Predictions of a model fitted to DFT for possibly hypothetical materials (not simulated directly)

Formula  Theory  Remark  Formation energy relative to the pure elements [eV per atom]
amorphous Fe60Co27P7Al6  ML-r2SCAN  a learned potential made the glass  -0.03
amorphous Nb65Zr35 oxynitride with 30% N  ML-r2SCAN+rVV10  a learned potential made the glass  -2.57
amorphous Al65Si35 oxynitride with 68% N  ML-r2SCAN+rVV10  a learned potential made the glass  -1.82
amorphous As18S2Te74Se6  ML-r2SCAN+rVV10  a learned potential made the glass  0.12
amorphous Ta2O5-TeO2-Nb2O5 (molar ratio 56.9:37.4:5.7)  ML-r2SCAN+rVV10  a learned potential made the glass  -2.61
amorphous C96Co4 at 3.100 g/cm³  ML-r2SCAN+rVV10  a learned potential made the glass  0.57
amorphous TiO2-doped La2O3 (3.9 mol% TiO2)  ML-r2SCAN+rVV10  a learned potential made the glass  -3.65
amorphous Si13As13In74  ML-r2SCAN+rVV10  a learned potential made the glass  0.04
amorphous Al2O3-In2O3-HfO2 (molar ratio 31:24:45)  ML-r2SCAN+rVV10  a learned potential made the glass  -2.94
amorphous HfO2-SiO2-Ta2O5-ZrO2 (molar ratio 38:27.9:11.7:22.3)  ML-r2SCAN+rVV10  a learned potential made the glass  -3.34
amorphous Al0.76Ba0.18B0.06O1.11N0.2  ML-r2SCAN+rVV10  a learned potential made the glass  -2.90
amorphous Fe62Nb18Co11Si9  ML-r2SCAN  a learned potential made the glass  0.03
amorphous Si0.71Hf0.29O1.04N0.64  ML-r2SCAN+rVV10  a learned potential made the glass  -2.36
amorphous In2O3-ZrO2-GeO2 (molar ratio 49.3:25.4:25.4)  ML-r2SCAN+rVV10  a learned potential made the glass  -2.12
amorphous S78Se14Sb8  ML-r2SCAN+rVV10  a learned potential made the glass  0.06
amorphous SiO2-Ga2O3-ZnO-SnO2 (molar ratio 40.5:19:25:15.5)  ML-r2SCAN+rVV10  a learned potential made the glass  -2.24
amorphous B57N22H21 at 2.172 g/cm³  ML-r2SCAN+rVV10  a learned potential made the glass  -0.35
amorphous Ga38Al37In19Zn6 oxide  ML-r2SCAN+rVV10  a learned potential made the glass  -2.37
amorphous ZnO-Al2O3-Ga2O3 (molar ratio 73.4:17.1:9.5)  ML-r2SCAN+rVV10  a learned potential made the glass  -2.13
amorphous W49Zn30N21  ML-r2SCAN  a learned potential made the glass  0.21
amorphous WO3-SiO2 (molar ratio 66:34)  ML-r2SCAN+rVV10  a learned potential made the glass  -2.41
amorphous Se61S21Ge18  ML-r2SCAN+rVV10  a learned potential made the glass  -0.08
amorphous Ge40Se42Te18  ML-r2SCAN+rVV10  a learned potential made the glass  -0.10
amorphous Fe84C16 (ρ = 2.202 g/cm³)  ML-r2SCAN+rVV10  a learned potential made the glass  0.31
amorphous Ti75Mg25 oxide  ML-r2SCAN+rVV10  a learned potential made the glass  -3.26
amorphous Co72Fe16B12  ML-r2SCAN  a learned potential made the glass  0.05
amorphous SnO2-SiO2-BaO-Y2O3 (molar ratio 48:31.6:18.4:2)  ML-r2SCAN+rVV10  a learned potential made the glass  -2.44
amorphous Nb2O5-WO3-TeO2 (molar ratio 26.6:38:35.4)  ML-r2SCAN+rVV10  a learned potential made the glass  -2.21
amorphous C45Y28H27 (ρ = 2.700 g/cm³)  ML-r2SCAN+rVV10  a learned potential made the glass  -0.21
amorphous Se66Bi25Sb9  ML-r2SCAN+rVV10  a learned potential made the glass  -0.20
amorphous Fe72Hf28  ML-r2SCAN  a learned potential made the glass  0.00
amorphous Sn60In32Al8 oxide  ML-r2SCAN+rVV10  a learned potential made the glass  -1.86